Properties predicted by machine learning for materials that may not exist (not simulated directly).

- a-SiZrAlTiOx (Si:Zr:Al:Ti = 55:24:16:5): ML-r²SCAN+rVV10 (remark: a learned potential made the glass) formation energy -3.15 eV per atom
- a-As–Sb–Se–S (7 at.% As, 37 at.% Sb, 25 at.% Se and 31 at.% S): ML-r²SCAN+rVV10 (remark: a learned potential made the glass) formation energy -0.16 eV per atom